All results below come from a machine-learned surrogate that estimates what the named method would give; none is a calculation or measurement. Some random noise has been added.

Modelling Ta at an interstitial site at the boundary between Si(001) and a film of Pt2Sn3 (relaxed from COD 1522860) (remark: an idealized interface) with surrogate r²SCAN, one finds that the segregation energy (final minus initial energy as the dopant leaves the semiconductor interior for the best interface site) is -2.1 eV.
According to surrogate r²SCAN, the interfacial dopant segregation energy for the As_Si substitutional defect at the buried interface of TaCr2 (relaxed from COD 1527318)-covered Si(111) (remark: an idealized interface) equals about -1.1 eV.
The surrogate r²SCAN result for the minimum segregation energy (interface minus semiconductor interior, at the most favourable site) of one Hf atom in an interstitial position placed at the a-SiO1.22N0.52-on-SiGe(001) interface (remark: an idealized interface; a learned potential made the glass) is -4.9 eV.
Within the surrogate r²SCAN approximation, the dopant segregation energy (best interface site relative to the semiconductor interior, negative if the interface is preferred) for an interstitial Cr atom at the buried interface of Ba-covered Si(001) (remark: an idealized interface) takes the value -0.9 eV.
As for the PdCu3/SiGe(110) interface with Zn on a host lattice site (remark: an idealized interface), the bulk-to-interface segregation energy with surrogate r²SCAN comes out at -1.1 eV.
Surrogate r²SCAN puts the segregation energy (negative when the best interface site is more stable than a site inside the semiconductor) for a single H interstitial where Sr5Ge3 meets Ge(110) (remark: an idealized interface) at -1.3 eV.
As for Al on the Si sublattice where a-Hf0.7Ga0.3O1.85 meets SiGe3(001) (remark: an idealized interface; a learned potential made the glass), the bulk-to-interface transfer energy (dopant energy at the best interface site minus that in the semiconductor) with surrogate r²SCAN comes out at 0.2 eV.
The predicted segregation energy (negative when the best interface site is more stable than a site inside the semiconductor) for the As-on-Si substitution at the junction of HfGe (FeB type) and Si(110) (remark: an idealized interface), using surrogate r²SCAN, is -0.79 eV.
Applied to Cr at an interstitial site at the interface of Si(001) with an overlayer of ScGe (remark: an idealized interface), surrogate r²SCAN gives the minimum segregation energy (interface minus semiconductor interior, at the most favourable site) as -2.2 eV.
For Sb on Si(001) with Be occupying one Si site at the interface (remark: an idealized interface), the surrogate r²SCAN solute segregation energy (energy with the dopant at its preferred interface site less that with it in the semiconductor) is -1.1 eV.
With exchange and correlation described by surrogate r²SCAN, the interfacial segregation energy for the a-Ta0.7Ga0.3O2.2/Si(001) interface with a substitutional C atom (remark: an idealized interface; a learned potential made the glass) is -1.3 eV.
Method: surrogate r²SCAN; property: interfacial segregation energy; structure: an interface between YSi (CrB type) and Ge(110) containing the S_Ge substitutional defect (remark: an idealized interface); value: -3.81 eV.
In this work, the solute segregation energy (energy with the dopant at its preferred interface site less that with it in the semiconductor) for interstitial H at the plane of contact between Mo (bcc) and Si(111) (remark: an idealized interface) at the surrogate r²SCAN level is about -1.7 eV.
This section concerns Sn on the Si sublattice at the Si(001) face beneath a layer of Re (remark: an idealized interface), whose dopant segregation energy in surrogate r²SCAN is -0.4 eV.
Method: surrogate r²SCAN; property: segregation energy (dopant energy at the best interface site minus that inside the semiconductor); structure: C occupying one Si site located at the SiGe(001)/LuSi boundary (remark: an idealized interface); value: 0.10 eV.
Evaluating the segregation energy (negative when the best interface site is more stable than a site inside the semiconductor) for Mg on the Si sublattice at an interface site in the LaRh2/SiGe(001) stack (remark: an idealized interface) with surrogate r²SCAN gives -2.06 eV.
Surrogate r²SCAN | an interface between ReSi and SiGe(001) containing the C interstitial (remark: an idealized interface) | segregation energy (negative when the best interface site is more stable than a site inside the semiconductor) | about -2.58 eV
With the surrogate r²SCAN functional, the minimum segregation energy (interface minus semiconductor interior, at the most favourable site) for interstitial Sc placed at the TiGe2-on-Si(111) interface (remark: an idealized interface) works out to about -1.91 eV.
